{"compound": "Hf2Cr3Co5Pd10", "space_group": "P4/nmm", "method": "ML-r2SCAN", "ε2^inter(5 eV)": 7.69}
{"compound": "Sc8Cu3NiAsN3", "space_group": "Cmcm", "method": "ML-r2SCAN", "ε2^inter(5 eV)": 7.66}
{"compound": "PdBi3", "space_group": "C2/c", "method": "ML-r2SCAN", "ε2^inter(5 eV)": 5.58}
{"compound": "ZrZn3In4Mo3Rh24", "space_group": "P4/nmm", "method": "ML-r2SCAN", "ε2^inter(5 eV)": 6.71}